Estimates, from a fitted model

# ML-estimated highest phonon frequency [cm-1]; ML-estimated hardness [GPa]; ML-estimated thermal conductivity λ [W m⁻¹ K⁻¹]; ML-estimated modulus of elasticity [GPa]; ML-estimated Debye characteristic temperature [K]
NS₀.₀₁H₄IO₃.₉₉: 3200 0.410 1.0 19.4 214
KGe2O4: 880 5.9 3.6 95 402
La2Mn3Co3F24: 640 3.85 1.3 63 323
Ag1 O2 (I4/mmm): 730 3.91 13 85 301